1. Ba1 Ga1 La1 [P4/nmm]: ML-r2SCAN meta-GGA resistivity ρ at 300 K 145 μΩ·cm
2. C6 Mo1 Sc1 Ta2 W2 [R3m]: ML-r2SCAN meta-GGA resistivity ρ at 300 K 87 μΩ·cm
3. Ge2 Ir2 La1 [I4/mmm]: ML-PBEsol+SOC resistivity ρ at 300 K 25.8 μΩ·cm
4. Mo1 N18 Ti16 W1 [I-4]: ML-DFT (PBEsol) resistivity ρ at 300 K 41.2 μΩ·cm
5. Ga4 Nb1 Zr1 [Pmc21]: ML-DFT (PBEsol) resistivity ρ at 300 K 29.0 μΩ·cm
6. Zr9In10Ni4Au5 [Cmm2]: ML-r2SCAN meta-GGA resistivity ρ at 300 K 66 μΩ·cm
7. Sr2YZn7In14 [P1]: ML-r2SCAN meta-GGA resistivity ρ at 300 K 37.1 μΩ·cm
8. Zr4C3 [R-3m]: ML-r2SCAN meta-GGA resistivity ρ at 300 K 27.2 μΩ·cm